Estimated by a model fitted to DFT

Formula & Space group & Case & Functional & Remark & (4-/5-) thermodynamic transition level above the valence band edge [eV] \\
\hline
monoclinic HfO2 & P2_1/c, no. 14 & Ag–vacancy complex (Ag_Hf–v_Hf) & estimated HSE06 & shallow levels aren't counted & 2.6 \\